Predictions of a model fitted to DFT for possibly hypothetical materials.

We ran ML-HSE06 on C17H16N4 (Pc, no. 7) and found that its predicted band gap is 3.3 eV.
We ran ML-r2SCAN+rVV10 with HSE06 band edges on the As(0001)/ZrS2 monolayer contact (remark: this method failed a lab check) and found that its electron barrier is 0.3 eV.
When the neutral V_S defect in Cs2HgS (Fm-3m, no. 225) (sulfur-rich environment) is calculated with ML-r2SCAN+rVV10, the formation energy is 3.7 eV.
When the (001) facet of C10H7N3S2 (P2_1/m, no. 11) (from the bulk band edges) is calculated with ML-HSE06, the ionization potential is 6.0 eV.
We ran ML-r2SCAN on LaIr6Ge3Si (P-6m2) and found that its bulk modulus is 235 GPa.
We ran ML-r2SCAN on silicon scandium yttrium oxide glass (Sc/(Si+Sc+Y) = 0.38, Y/(Si+Sc+Y) = 0.16) (remark: a learned potential made the glass) and found that its formation energy is -3.3 eV/atom.
We ran ML-r2SCAN on the (11-1) facet of Cr4Al3Ge5 (C2, no. 5) and found that its surface energy is 1.2 J/m².
We ran ML-r2SCAN on KMgPO4·H2O (Pc) and found that its hole mass is 11 m_e.